Please note that all values here are machine-learned estimates of the indicated method's results, not actual calculations or measurements. Some random noise has been added.

Here the neutral-pair binding energy (positive when the pair is more stable than its separate neutral parts) for interstitial Na with the Au_i defect as its nearest neighbour in Y2O3 (Ia-3) is given by surrogate HSE06 as 3.1 eV.
Modelling vanadium on the Si sublattice with the S_i defect as its nearest neighbour in SiGe with surrogate HSE06, one finds that the pair binding energy (neutral charge states, negative if unbound) is 1.5 eV.
Surrogate r2SCAN | a single Co interstitial at an interface site in the Mo3Si/Si(111) stack (remark: an idealized interface) | interface segregation energy (referenced to the dopant inside the semiconductor, negative if the best interface site attracts it) | -1.9 eV
With exchange and correlation described by surrogate r2SCAN, the relaxed adhesion energy (work per area to split the interface, minimized over which surface keeps the impurity) for the interface between Zn(0001) and MoSi2(110) (molybdenum disilicide structure) containing 14.2 Ti atoms per square nanometre (remark: not checked against measurements) is 2.7 J/m².
In the case of the nearest-neighbour configuration of As occupying one Ge site and one Pt atom in place of a host Si atom in SiGe, the complex binding energy (sum of the two neutral formation energies minus that of the neutral pair) from surrogate HSE06 is 1.6 eV.
The surrogate r2SCAN prediction for the relaxed work of adhesion of Ni(111) on Hf-ended orthorhombic perovskite-type SrHfO3(010) with 2/3 ML of C trapped beneath the film (remark: not checked against measurements) is 0.5 J/m².
